A fitted model's guesses for materials that may not exist (not simulated directly):

ML-r2SCAN on a learned potential's paths run on Be1 Te2 Zn1 (#122), Zn vacancy migration, ion charge: 2, path: the easiest finished: migration energy ΔEm = 1.1 eV
ML-HSE06 on a learned potential's paths run on As2 O5 (#12), O vacancy migration, ion charge: -2, path: the easiest finished: migration energy ΔEm = 1.0 eV
ML-HSE06 on a learned potential's paths run on I6 In1 Rb5 (#12), diffusion of interstitial Rb, ion charge: 1, path: the easiest finished: migration energy ΔEm = 0.3 eV
ML-r2SCAN+rVV10 on a learned potential's paths run on Ga (#194), Ga vacancy migration, path: the easiest finished: migration energy ΔEm = 0.2 eV
ML-HSE06 on a learned potential's paths run on Ca1 Nb2 O6 (#62), Ca vacancy migration, ion charge: 2, path: the easiest finished: migration energy ΔEm = 2.8 eV
ML-r2SCAN on a learned potential's paths run on P4 Sb2 Zn3 (#2), diffusion of interstitial Sb, ion charge: 3, path: the easiest finished: migration energy ΔEm = 0.5 eV
ML-r2SCAN on a learned potential's paths run on O5 S1 Sc2 Sr3 (#123), diffusion of interstitial Sr, ion charge: 2, path: the easiest finished: migration energy ΔEm = 0.4 eV
ML-r2SCAN on a learned potential's paths run on Mn2 Te1 (#204), diffusion of interstitial Te, path: the easiest finished: migration energy ΔEm = 0.4 eV
ML-r2SCAN+U on a learned potential's paths run on As2 Mn1 O7 Zn1 (#14), As vacancy migration, ion charge: 2, path: the easiest finished: migration energy ΔEm = 1.7 eV
ML-r2SCAN+rVV10 on a learned potential's paths run on Ba3 La3 N4 (#4), diffusion of interstitial Ba, path: the easiest finished: migration energy ΔEm = 0.5 eV
ML-r2SCAN on a learned potential's paths run on Ge1 Sc3 (#223), diffusion of interstitial Sc, path: the easiest finished: migration energy ΔEm = 0.2 eV
ML-r2SCAN on a learned potential's paths run on Mg5 U2 (#72), diffusion of interstitial Mg, path: the easiest finished: migration energy ΔEm = 0.1 eV
ML-r2SCAN on a learned potential's paths run on C2 Nb2 Sc1 (#15), Sc vacancy migration, path: the easiest finished: migration energy ΔEm = 2.6 eV
ML-HSE06 on a learned potential's paths run on O6 Sr1 Ti1 W1 (#163), diffusion of interstitial Sr, ion charge: 2, path: the easiest finished: migration energy ΔEm = 0.9 eV
ML-r2SCAN on a learned potential's paths run on Mg1 Se1 (#216), diffusion of interstitial Mg, ion charge: 2, path: the easiest finished: migration energy ΔEm = 0.9 eV
ML-r2SCAN+rVV10 on a learned potential's paths run on Li6MgTe4 (Cmcm), Te migration by the vacancy mechanism, charge: -2, path: the easiest finished: migration energy ΔEm = 1.1 eV